These calculated values have been blurred a little, so none is exact

At the approximate r2SCAN level, C migration by the interstitial mechanism in La2O3 [P-3m1] (hexagonal, charge -2) shows a migration barrier (within the (0 0 1) plane) of 2.3 eV.
According to approximate HSE06, Al on Y's site next to a vacancy of O in cubic Y2O3 [Ia-3] has a transition level above valence band (+1/0) of 4.13 eV.
At the approximate HSE06 level, a defect pair of a lanthanum substitutional on calcium and the fluorine vacancy in fluorite calcium fluoride shows a transition level above valence band (0/-1) of 9.06 eV.
At the approximate r2SCAN level, migration of the hydrogen interstitial in nickel monosilicide (NiSi) [Pnma] (orthorhombic) shows a migration barrier (along [0 1 0]) of 0.74 eV.
At the approximate HSE06 level, a defect pair of a niobium substitutional on hafnium and a silicon substitutional on hafnium in monoclinic hafnium oxide [P21/c] shows a binding energy (positive if they attract) (Nb_Hf(0) + Si_Hf(0) → Nb_Hf–Si_Hf(0)) of 0.32 eV.
According to approximate HSE06, vacancy-assisted diffusion of substitutional germanium on scandium sites in scandium oxide (Sc2O3) [Ia-3] (bixbyite, q = -2) has a migration barrier (in all three dimensions) of 2.31 eV.
At the approximate r2SCAN level, migration of the silicon interstitial in zinc sulfide (ZnS) [F-43m] (zinc-blende, q = 0) (remark: At the highest saddle the closed shell isn't the lowest electronic state) shows a migration barrier (in all three dimensions) of 0.88 eV.
At the approximate HSE06 level, B on Si's site next to Ga on Si's site in diamond cubic Si [Fd-3m] shows a binding energy (positive if they attract) (B_Si(-1) + Ga_Si(-1) + h⁺ → B_Si–Ga_Si(-1)) of -0.08 eV.